ML WSi2N4 in contact with ZrTe2 by ML-r2SCAN+rVV10 with HSE06 band edges (remark: this method failed a lab check) => electron barrier height 2.01 eV
monolayer GaS on Td-WTe2 by ML-r2SCAN+rVV10 with HSE06 band edges (remark: this method failed a lab check) => electron barrier height 1.09 eV
ML GaSe in contact with Ta(111) by ML-r2SCAN+rVV10 with HSE06 band edges (remark: this method failed a lab check) => electron barrier height 1.78 eV
ML Sb2Te3 in contact with Bi(0001) by ML-r2SCAN+rVV10 with HSE06 band edges (remark: this method failed a lab check) => electron barrier height -0.25 eV
monolayer GaTe on Ti2CCl2 by ML-r2SCAN+rVV10 with HSE06 band edges (remark: this method failed a lab check) => electron barrier height 1.13 eV
ML MoSSe (Se side down) in contact with Ir(111) by ML-r2SCAN+rVV10 with HSE06 band edges (remark: this method failed a lab check) => electron barrier height 1.02 eV
ML SnSe in contact with ZrSiTe by ML-r2SCAN+rVV10 with HSE06 band edges (remark: this method failed a lab check) => electron barrier height 1.42 eV
ML WS2 in contact with Bi(0001) by ML-r2SCAN+rVV10 with HSE06 band edges (remark: this method failed a lab check) => electron barrier height 0.31 eV
ML Bi2Se3 in contact with Al(100) by ML-r2SCAN+rVV10 with HSE06 band edges (remark: this method failed a lab check) => electron barrier height -0.80 eV
ML WSi2N4 in contact with Os(10-10) by ML-r2SCAN+rVV10 with HSE06 band edges (remark: this method failed a lab check) => electron barrier height 1.12 eV
ML MoTe2 in contact with Ti3C2Cl2 by ML-r2SCAN+rVV10 with HSE06 band edges (remark: this method failed a lab check) => electron barrier height 0.88 eV
ML BiOBr in contact with Pt(110) by ML-r2SCAN+rVV10 with HSE06 band edges (remark: this method failed a lab check) => electron barrier height -0.24 eV
ML PtTe2 in contact with NiSi2(111) by ML-r2SCAN+rVV10 with HSE06 band edges (remark: this method failed a lab check) => electron barrier height 0.81 eV
ML GaTe in contact with AuAl2(111) by ML-r2SCAN+rVV10 with HSE06 band edges (remark: this method failed a lab check) => electron barrier height 0.56 eV
ML BiOI in contact with RhTe2 by ML-r2SCAN+rVV10 with HSE06 band edges (remark: this method failed a lab check) => electron barrier height 0.19 eV
ML Sb2Te3 in contact with Ru(0001) by ML-r2SCAN+rVV10 with HSE06 band edges (remark: this method failed a lab check) => electron barrier height -0.26 eV
ML MoSe2 in contact with Zn(10-10) by ML-r2SCAN+rVV10 with HSE06 band edges (remark: this method failed a lab check) => electron barrier height 0.71 eV
ML Bi2Se3 in contact with Nb2CS2 by ML-r2SCAN+rVV10 with HSE06 band edges (remark: this method failed a lab check) => electron barrier height 0.17 eV
ML WSi2N4 in contact with Pb(111) by ML-r2SCAN+rVV10 with HSE06 band edges (remark: this method failed a lab check) => electron barrier height 0.64 eV
ML PtS2 in contact with Ta(110) by ML-r2SCAN+rVV10 with HSE06 band edges (remark: this method failed a lab check) => electron barrier height 1.95 eV
monolayer PtSe2 on VN(100) by ML-r2SCAN+rVV10 with HSE06 band edges (remark: this method failed a lab check) => electron barrier height 0.52 eV
ML GaSe in contact with As(0001) by ML-r2SCAN+rVV10 with HSE06 band edges (remark: this method failed a lab check) => electron barrier height 0.97 eV
ML α-In2Se3 (octahedral In down) in contact with NiAl(110) by ML-r2SCAN+rVV10 with HSE06 band edges (remark: this method failed a lab check) => electron barrier height -0.15 eV